crystal	symmetry	method	lowest plasma frequency [eV]
Nb3Au	Cmmm	ML-r²SCAN	4.75
W$_{5}$Rh$_{10}$Nb$_{9}$	I4mm	ML-r²SCAN	2.83
Al$_{5}$Ni$_{7}$	C2/m	ML-r²SCAN	3.25
Cd$_{3}$Ti$_{4}$	I4/mmm	ML-r²SCAN	2.57